1. PdMgPb<sub>4</sub> (space group I4/mcm, #140): ML-r2SCAN meta-GGA estimated electronic band gap 0.0 eV
2. amorphous Ge35Sb23As6Se36: ML-r2SCAN+rVV10 (remark: a learned potential made the glass) energy of formation from the elements 0.0 eV atom⁻¹
3. Hg<sub>2</sub>Ni<sub>2</sub>SF<sub>6</sub> (space group Fd-3m, #227): ML-HSE06 hybrid DFT estimated electronic band gap 2.8 eV
4. Ti<sub>5</sub>Pd<sub>4</sub>Zn (space group Pmmm, #47): ML-r2SCAN meta-GGA Drude plasma frequency 4.1 eV
5. PdSn contact on ZnO(10-10): ML-r2SCAN meta-GGA interface energy per unit area 1.3 J/m2
6. Ga2H4NF7 (space group Pmmm): ML-HSE06 hybrid DFT estimated electronic band gap 7.5 eV
7. CoIr<sub>4</sub> (space group I4/m, #87), (231) slab: ML-r2SCAN meta-GGA workfunction 5.0 eV
8. Hf<sub>3</sub>O (space group P312, #149), (0001) slab: an ML model of the study of adsorption in HSE06 (starting from r2SCAN's structures) O adsorption energy (HSE06) -3.2 eV
9. Ge<sub>0.1875</sub>Si<sub>0.8125</sub>/Ge<sub>0.9375</sub>Si<sub>0.0625</sub> heterojunction (substrate: Ge(001)): ML-HSE06 + SOC (remark: this method failed a lab check) valence-band offset (first layer minus the second layer) -0.4 eV
10. amorphous Ge19Sb24As9Sn48: ML-r2SCAN+rVV10 (remark: a learned potential made the glass) Young modulus 45 GPa
11. CsAgS (space group Cmcm, #63), point defect Cs<sub>Ag</sub>: ML-DD-RSH-CAM (remark: further charges may be stable) transition level ε(1-/0) measured from the VBM 3.7 eV
12. Pb<sub>0.5</sub>Ca<sub>0.5</sub>ZrO<sub>3</sub>/KNb<sub>0.5</sub>Ta<sub>0.5</sub>O<sub>3</sub> heterojunction (substrate: LSAT(001)): an ML model of a dielectric-dependent hybrid + SOC (remark: this method failed a lab check) conduction-band offset (second layer minus the first layer) -2.1 eV